Estimates from a network trained on simulations for materials that may not exist (not first-principles results)

When amorphous 34.2Ga2O3·51ZnO·14.8GeO2 is calculated with ML-r2SCAN+rVV10 (remark: a learned potential made the glass), the dens. is 5.19 g/cm3.